Within ML-r2SCAN, the (001) facet of Sc6Hf4C8Bi in P2/m is found to have a surface energy of 0.28 J/m².
single-layer MoSi2N4 in contact with As(0001) was studied in ML-r2SCAN+rVV10 with HSE06 band edges (remark: this method failed a lab check), where its electron barrier equals 0.87 eV.
Within ML-r2SCAN, RbZr(HAsO4)(AsO4) in P2/c is found to have a bulk modulus of 40.4 GPa.
Within ML-r2SCAN+rVV10, Ba2RhCu in R3m is found to have a plasma frequency of 2.00 eV.
The (116) facet of Ni2LaAgF8 in I4/mmm was studied in ML-r2SCAN, where its ionization potential equals 5.87 eV.
La2Au3AgGe4 in P-4m2 was studied in ML-r2SCAN, where its plasma frequency equals 3.95 eV.
The (11-23) facet of La2Cr3Si in P63/mmc was studied in ML-r2SCAN, where its surface energy equals 1.13 J/m².
Within ML-RPBE, the (10-10) facet of SrSe in P-6m2 is found to have an adsorption energy of C by RPBE of 4.80 eV.